ML-r2SCAN+rVV10 shifted to the HSE06 gap predicts that Na3LaSc2Se6 (space group C2/m) has an optical anisotropy Δn (589 nm) of 0.246. ML-r2SCAN+rVV10 gives CrVO2(OH)2 (space group Pm) a second-order elastic constant C13 of 88 GPa.